ML-HSE06 gives BaTi2SnO6 [Pmn21] a total magnetic moment per atom of 0.000 μB/atom.

ML-r²SCAN predicts that Ba4CaTi3Si4 [#123] has a 44 component of the elastic stiffness tensor in Voigt notation of 8.8 GPa.